Surrogate-model predictions

estimated r2SCAN+rVV10 predicts that the tetragonal CuInSe2 (110)/hexagonal SrP (10-10) interface has an ideal work of separation of 1.06 J/m2.